Machine-learning estimates, not calculations

surrogate HSE06 run on zinc-blende ZnSe, diffusing Mn interstitials in charge state +2 finished: migration energy = 0.6 eV
ML-r2SCAN run on GeO2 in P3121, migration of interstitial Cd, α-quartz, charge +2 finished: rate-limiting migration barrier = 0.28 eV
ML-estimated HSE06 run on α-Al2O3, N_int(-1) finished: diffusion barrier = 1.95 eV
ML-r2SCAN run on Ge in Fd-3m, O migration by the interstitial mechanism, diamond-cubic, charge -2 finished: migration barrier = 1.33 eV
estimated r2SCAN run on Cu2O, interstitially diffusing K, q = +1, cuprite finished: migration barrier = 0.24 eV
surrogate HSE06 run on SiC in F-43m, interstitial Co diffusion, 3C, charge +1 finished: migration barrier = 2.82 eV
estimated r2SCAN run on Hf0.5Zr0.5O2 in hafnia's polar orthorhombic form, with Hf and Zr in alternate (001) planes, interstitially diffusing Al carrying total charge +1 finished: migration barrier = 2.02 eV
ML-predicted r2SCAN run on Si, W_int^0, diamond-cubic finished: activation energy for migration = 1.74 eV
ML-predicted r2SCAN run on HfO2, C atom at an interstitial site carrying total charge 0, polar orthorhombic finished: rate-limiting migration barrier = 1.33 eV
ML-predicted HSE06 run on bulk 2H-WSe2, interstitially diffusing Zr in the +1 charge state finished: migration enthalpy = 1.82 eV
ML-predicted r2SCAN run on SiGe in F-43m, interstitial Lu in charge state +3, ordered zinc-blende finished: kinetic barrier to long-range diffusion = 1.67 eV
ML-estimated HSE06 run on TiO2 in P42/mnm, Ni migration by the interstitial mechanism, rutile, charge +1 finished: hopping barrier for long-range diffusion = 0.5 eV